# Values estimated by a neural network for materials that may not exist (not first-principles results)

With ML-r2SCAN, we obtain for LaGdMgO4 (Fd-3m, cubic) (at 300 K) a kL (no isotope scattering) of 4.7 W/(m K). Calculations on a-Sc0.37Si0.27Al0.25Y0.11OxNy (N/(N+O) = 0.3) with an ML model of a learned potential yield a density of 3.54 g cm⁻³. Calculations on Ba4YNb3O12 (Im-3m) with ML-r2SCAN yield a plasma energy ħω_p of 2.49 eV. With ML-HSE06, we obtain for NiCo(PO4)2 (R-3, rhombohedral) an electronic contribution to the dielectric constant of 5.98. Calculations on InNi14Si (Cmmm) with ML-r2SCAN yield a bulk modulus of 204 GPa. Calculations on MgNb2Ni2RhC2 (R3m, rhombohedral) with ML-r2SCAN yield a predicted band gap of 0.00 eV. Calculations on the LaIn2As3(1 3 1) surface (C2/m, monoclinic) with ML-r2SCAN+rVV10 yield a work function φ of 4.16 eV. With ML-r2SCAN, we obtain for Sc6CoRh5 (Cmmm) an enthalpy of formation of -0.94 eV per atom. Calculations on MnZrW4Se12 (P1, triclinic) with ML-r2SCAN yield a shear modulus of 22.6 GPa. With ML-r2SCAN+rVV10, we obtain for P213 ZrOS(110) on R-3m BaTiF6(11-20) (remark: this method failed a lab check) an interfacial work of separation of 0.66 J m⁻². Calculations on Mn2WSe4 (I-42m, tetragonal) with ML-r2SCAN and r2SCAN+rVV10 yield a static εr of 8.9. Calculations on the (001) surface of FeSnF4 (P-1) (from the bulk band edges) with ML-HSE06 yield an ionization energy of 5.10 eV. Calculations on CaBa(PO4)F (P21/c, monoclinic) with ML-r2SCAN yield a static εr of 9.9. With ML-r2SCAN, we obtain for Sc3ThTiCN4 (C2/m, monoclinic) a shear modulus of 128 GPa. With ML-r2SCAN+rVV10 with HSE06 band edges, we obtain for Fm-3m ErAs(100) on Fm-3m KBr(100) (remark: this method failed a lab check; 4f levels left out) an electron injection barrier of 1.79 eV. With ML-r2SCAN+U+rVV10, we obtain for Co2TaBiO6 (P21, monoclinic) a shear modulus of 52 GPa.